Estimates for ideal, clean interfaces

With surrogate r²SCAN+rVV10, we obtain for Pm-3n Nb3Au(110) on Fm-3m Ag(100) a work of interfacial separation of 2.95 J m⁻².
Calculations on an Im3̄m Fe(110)/I4/mcm Hf₂Ge(211) junction with surrogate r²SCAN+rVV10 yield a work of interfacial separation of 3.86 J m⁻².
With surrogate r²SCAN+rVV10, we obtain for CuZn(110) bonded to NiGe(011) (MnP structure) (remark: this method has passed no lab check, and failed one on pairs that react) a work of separation (WoS) of 2.34 J m⁻².
Calculations on a Fd3̄m ZrW₂(110)/Fd3̄m LuIr₂(110) junction with surrogate r²SCAN+rVV10 yield a work of interfacial separation of 6.22 J m⁻².
With surrogate r²SCAN+rVV10, we obtain for a R3̄ BaSnF₆(011̄2)/Pnma Ca₂Si(001) junction a work of interfacial separation of 1.4 J m⁻².
With surrogate r²SCAN+rVV10, we obtain for K(110) bonded to BaO(110) (rock salt structure) (remark: this method failed a lab check: a work of adhesion's change between two substrates) a work of separation (WoS) of 0.58 J m⁻².
Calculations on a P2₁3 CoSi(100)/Fm3̄m PmPo(100) junction with surrogate r²SCAN+rVV10 yield a work of interfacial separation of 2.2 J m⁻².
With surrogate r²SCAN+rVV10, we obtain for P42/mnm RuO2(110) on P63/mmc Ti2AlC(0001) a work of interfacial separation of 5.6 J m⁻².
Calculations on a Fm3̄m SrO(100)/Fm3̄m CdF₂(110) junction with surrogate r²SCAN+rVV10 yield a work of interfacial separation of 1.53 J m⁻².
Calculations on a P4/mmm FePd(001)/P31c Si₃N₄(101̄0) junction with surrogate r²SCAN+rVV10 (remark: this method failed a lab check: work of separation) yield a work of interfacial separation of 3.7 J m⁻².
Calculations on Fe(110) bonded to V-terminated SrVO₃(001) (cubic perovskite structure) with surrogate r²SCAN+rVV10 (remark: this method has passed no lab check, and failed one on pairs that react) yield a work of separation (WoS) of 2.37 J m⁻².
Calculations on a P6/mmm NdGa₂(0001)/P6₃/m Nb₃Te₄(101̄0) junction with surrogate r²SCAN+rVV10 yield a work of interfacial separation of 1.8 J m⁻².
Calculations on I4/m Ti5Te4(110) on P6/mmm HfB2(10-11) with surrogate r²SCAN+rVV10 yield a work of interfacial separation of 1.44 J m⁻².
Calculations on Pm-3m TaIr3(110) on Pm-3m Na3OCl(110) with surrogate r²SCAN+rVV10 (remark: this method failed a lab check: work of separation) yield a work of interfacial separation of 1.46 J m⁻².
Calculations on a Cmcm ZrSi(010)/P6̄m2 TaN(112̄0) junction with surrogate r²SCAN+rVV10 yield a work of interfacial separation of 3.17 J m⁻².
With surrogate r²SCAN+rVV10, we obtain for C2/m Nb2Se(001) on Pm-3m LuPd(110) a work of interfacial separation of 1.72 J m⁻².